Estimates, from a fitted model

# ML-estimated band gap energy [electron volts]; ML-estimated melting point [kelvin]
WS0.2Se1.8: 1.7 1600
Na0.02Cu0.48GePb1.75S4: 1.6 1000
Bi2OsPdO6: 0.68 1300
CsTl0.45K0.45Cl3: 3.3 800
Ca2InPO2: 2.2 1800
Fe4NiPbO8: 1.7 1500
Cs2SnBr4.6Cl1.4: 3.3 790
ScB2RhO6: 3.1 1800
Zn1.007Te0.945P0.0392Sb0.0098: 2.1 1400
Cs2Re3Te4I3: 1.2 990
Cs2TiAg2O4 (P42/mcm): 3.0 1200
RbTe2Tm: 2.4 1600
ordered Rb2.5Li0.5In0.5Ga1.5Cl9: 4.7 620
Cs0.25Rb0.75SbTe2: 0.57 870
PbPSe0.2O1.8I: 2.6 890
LiAlS2 (lithium aluminum disulfide): 4.8 1500